Estimates for ideal, clean interfaces

## ScNi2(111) (Fd-3m) on a RbNdO2(0001) (R-3m) substrate
ML-predicted r2SCAN+rVV10 results
remark: this method failed a lab check: work of separation
W_sep: 0.6 J m⁻²

## TiRe(100) (Pm-3m) on a Pt(100) (Fm-3m) substrate
ML-predicted r2SCAN+rVV10 results
W_sep: 6.2 J m⁻²

## HgIn(11-20) (R-3m) on a CsHgF3(100) (Pm-3m) substrate
ML-predicted r2SCAN+rVV10 results
remark: this method failed a lab check: work of separation
W_sep: 1.35 J m⁻²

## Pb(001) on Nb2O5(111) (B-type pentoxide structure)
ML-predicted r2SCAN+rVV10 results
remark: this method failed a lab check: a work of adhesion's change between two substrates
W_sep: 0.42 J m⁻²